Within ML-r²SCAN+rVV10, CdEuP (No. 129) is found to have a universal anisotropic index of 0.41.
Within ML-r²SCAN+rVV10, C18H22Br4Hg2Se2 (No. 2) is found to have a universal anisotropic index of 3.1.
Within ML-DFT-r2SCAN, InCr3N (No. 63) is found to have a universal anisotropic index of 0.213.
Nd7Bi7Te2Pt7Pb (No. 8) was studied in ML-r²SCAN+rVV10, where its universal anisotropic index equals 0.208.
BaNiZnGe2 (I-4m2) was studied in ML-DFT-r2SCAN, where its universal anisotropic index equals 0.41.
Within ML-DFT-r2SCAN, Zn4AgCa2Ge3 (No. 115) is found to have a universal anisotropic index of 0.202.
Ru6Al2U6Zr2C3 (No. 221) was studied in ML-DFT-r2SCAN, where its universal anisotropic index equals 0.146.
GeSb2Se4 (No. 166) was studied in ML-r²SCAN+rVV10, where its universal anisotropic index equals 1.50.
Within ML-DFT-r2SCAN, Ni2FeUK2Se6 (No. 2) is found to have a universal anisotropic index of 1.07.
Sn11Fe26Y18Ge3P12 (No. 115) was studied in ML-DFT-r2SCAN, where its universal anisotropic index equals 0.256.
Within ML-DFT-r2SCAN, ScPd5Te (P4/mmm) is found to have a universal anisotropic index of 0.63.
ZrInPdS3 (No. 187) was studied in ML-DFT-r2SCAN, where its universal anisotropic index equals 1.76.
Within ML-r²SCAN+U, AcPr3Ni2O8 (Amm2) is found to have a universal anisotropic index of 0.197.
Within ML-DFT-r2SCAN, TaYSr2O6 (No. 12) is found to have a universal anisotropic index of 0.43.
Within ML-DFT-r2SCAN, TiAl2SrO6 (No. 148) is found to have a universal anisotropic index of 2.79.
Within ML-DFT-r2SCAN, Sn2IrCa4 (No. 12) is found to have a universal anisotropic index of 1.22.